These calculated values have been blurred a little, so none is exact.

Method: approximate HSE; property: binding energy (positive if they attract) (between neutral defects); structure: Ge_Al–Si_Al in wurtzite AlN; value: about 1.9 eV.
The value we adopt for the approximate HSE binding energy (positive if they attract) (between neutral defects) of F_O–H_i in corundum (Al2O3) is about 4.01 eV.
For a system consisting of Ge on (001)-oriented Si0.25Ge0.75 with C occupying Ge or Si lattice sites at the interface (1.59×10¹⁴ atoms/cm²) (remark: the alloy is an ordered stand-in), the approximate r²SCAN energy relative to the main interface site (in place of Ge, in the interior of Si0.25Ge0.75) is about 0.0 eV.
Approximate r2SCAN+rVV10 with HSE06 band edges predicts the electron barrier for MgF2 (110) with a Pt3Sn (111) overlayer to be about 3.67 eV.
The migration barrier (in all three dimensions) that approximate r²SCAN assigns to sodium interstitial migration in O3SrTi (I4/mcm, tetragonal, +1 charge state) is 0.67 eV.
Method: approximate r2SCAN (VASP, on a learned potential's structure, cutoff ev: 450, mesh ang: 32, semicore: True); property: segregation energy per defect; structure: the (10-12) ruthenium grain boundary containing a substitutional oxygen impurity at its compact site; value: about -1.76 eV.
Density functional theory with approximate r²SCAN puts the migration barrier (in all three dimensions) for cobalt interstitial migration in BN (F-43m, zinc-blende, neutral, unpaired electrons: 1) at about 0.91 eV.
When In0.5Ga0.5As on InP(001) with Cl incorporated interstitially at the interface (1.43×10¹⁴ atoms/cm²) (remark: a nearly equal site gives another shift) is treated with approximate HSE, the energy relative to the main interface site (as an interstitial, in the interior of InP) is 0.53 eV.
Checked the approximate HSE segregation energy (from the interior of Al0.25Ga0.75As) for substitutional Si on the Al or Ga site at the Al0.25Ga0.75As/GaAs(001) heterointerface (1.56×10¹⁴ atoms/cm²) and got -0.01 eV.
